This document contains no calculations or measurements, only machine-learned estimates of what each named method would give. Some random noise has been added.

[ML-predicted r2SCAN+rVV10] The relaxed work of separation (impurity left on the energetically preferred surface) for Co(0001) on MgGa2O4(001) (spinel structure) with H at 0.39 monolayer coverage where the two meet (remark: this method failed a lab check: a work of adhesion's change between two substrates) is 0.5 J/m2.
Our ML-predicted r2SCAN estimate of the relaxed work of separation for an interface holding C at an areal density of 3.1 nm^-2 between Rh(111) and MoN(10-11) (δ-MoN structure) (remark: not checked against measurements) is 2.6 J/m².
The short answer is that the ML-predicted r2SCAN work of adhesion (energy per area to part the interface into relaxed surfaces, leaving the impurity where the energy is lower) for the In(101)/HfSiO4(101) (zircon structure) interface with 1.0e15 Cl atoms per square centimetre (remark: not checked against measurements) is about 0.7 J/m².
For a system consisting of Pd(111) in contact with Si2N2O(110) (sinoite structure) across an interface containing an amount of B equivalent to 0.53 ML (remark: not checked against measurements), the ML-predicted r2SCAN impurity-modified work of separation is 1.6 J/m2.
If you need the work of separation (relaxed, with the impurity staying on whichever surface gives the lower energy) for Ta-ended CuAl2-type Ta2B(001) coated with Ag(001), with Cr at an areal density of 13.5 nm^-2 at the boundary (remark: not checked against measurements), ML-predicted r2SCAN gives about 2.84 J/m2.
With the ML-predicted r2SCAN+rVV10 functional, the relaxed work of separation for La(111) on CaF2(110) (fluorite structure) with S at a coverage of 1.30 ML between them (remark: this method failed a lab check: a work of adhesion's change between two substrates) works out to about 0.83 J/m².
The ML-predicted r2SCAN number for the film-substrate work of separation (including relaxation, with the impurity remaining on the surface where it is more stable) of a layer of W(110) on a substrate of matlockite-type LaOBr(001) with P at 3/4 monolayer coverage sandwiched between them (remark: not checked against measurements) is about 0.22 J/m².
Method: ML-predicted r2SCAN+rVV10; property: interfacial work of separation; structure: a film of Ti(0001) on rutile-type SnO2(110) with 8.2 atoms/nm² of O at the interface (remark: this method failed a lab check: a work of adhesion's change between two substrates); value: 4.7 J/m2.
The relaxed adhesion energy (work per area to split the interface, minimized over which surface keeps the impurity) obtained with ML-predicted r2SCAN+rVV10 for Y-ended YB2(11-21) (aluminium diboride structure) coated with RuAl(110), with 1.1e15 Al atoms per square centimetre at the boundary (remark: this method has passed no lab check, and failed one on pairs that react) is 2.9 J/m².
Next is Ta(110) bonded to anti-rutile-type Ti2N(111) with 7.8 atoms of Cr per square nanometre in between (remark: this method has passed no lab check, and failed one on pairs that react), where ML-predicted r2SCAN+rVV10 puts the relaxed separation work at about 3.3 J/m2.
The ML-predicted r2SCAN+rVV10 number for the relaxed work of separation (cost per unit area of detaching the film, with the impurity on the more favourable face) of an interface holding 3.8 atoms/nm² of Cl between Na(110) and N-ended TaN(11-21) (ε-TaN structure) (remark: this method has passed no lab check, and failed one on pairs that react) is 1.3 J/m2.
This section concerns an interface holding N at a dose of 3.8e14 cm^-2 between Co(0001) and Sr-ended orthorhombic perovskite-type SrHfO3(101) (remark: this method failed a lab check: a work of adhesion's change between two substrates), whose work of separation in ML-predicted r2SCAN+rVV10 is 1.2 J/m².
This section concerns Rh(111) deposited over 8.7e14 B atoms per square centimetre on PtCoO2(01-12) (delafossite structure) (remark: this method has passed no lab check, and failed one on pairs that react), whose separation energy per unit area (after relaxation, impurity kept on the side that minimizes the energy) in ML-predicted r2SCAN+rVV10 is about 3.5 J/m².
